Estimates, from a fitted model

# ML-estimated atomic volume [Å³]; ML-estimated energy of formation [eV/atom]
Ni0.26Cu0.74Al2O4 is 9.4 -2.75
AsFeK0.15Na0.85 is 19.3 -0.40
WAs2O7 is 13.9 -1.65
K4Mg3Cl10 is 25 -2.28
NaPrS2O8 is 12.8 -2.34
AsH7C3Se2O is 12.9 -0.11
V1.9P0.1O3 is 10.0 -2.55
Ti0.97B2N0.03 is 8.5 -1.10